# Machine-learning estimates for known or invented materials (not calculations)

ML-r²SCAN+rVV10 run on GaSnON (Pca2_1) finished: slope of E_g versus pressure = -180 meV/GPa
ML-DFT (r2SCAN) run on BaGd2CuO5 (P4/mbm) finished: slope of E_g versus pressure = 9 meV/GPa
ML-DFT (r2SCAN) run on zinc hydroxide (P-3m1) finished: slope of E_g versus pressure = 51 meV/GPa
ML-r²SCAN+rVV10 run on Na2ZnSe2 (Ibam) finished: slope of E_g versus pressure = 102 meV/GPa
ML-DFT (r2SCAN) run on Mg2BN2Cl (C2/c) finished: slope of E_g versus pressure = 61 meV/GPa
ML-r²SCAN+U run on NaSc3O5 (P2_1/m) finished: slope of E_g versus pressure = 5 meV/GPa
ML-r²SCAN+rVV10 run on NaSnO3 (Pmma) finished: slope of E_g versus pressure = 37 meV/GPa
ML-DFT (r2SCAN) run on Li2CdSiTe4 (I-42m) finished: slope of E_g versus pressure = 8 meV/GPa
ML-DFT (r2SCAN) run on CuMgTi(VO4)3 (R3c) finished: slope of E_g versus pressure = 24 meV/GPa
ML-DFT (r2SCAN) run on SrMg3SiN4 (I4_1/a) finished: slope of E_g versus pressure = 51 meV/GPa
ML-r²SCAN+rVV10 run on Sr3O2Br2 (Pnma) finished: slope of E_g versus pressure = 56 meV/GPa
ML-DFT (r2SCAN) run on Y8InGa7O24 (Pm-3m) finished: slope of E_g versus pressure = 39 meV/GPa